ML estimates for materials that may not exist (not simulated directly)

When Cu at the Mg position in anti-bixbyite Mg₃P₂ is calculated with ML-HSE (remark: further charges may be stable), the (+1/0) thermodynamic transition level above the valence band edge is 0.1 eV.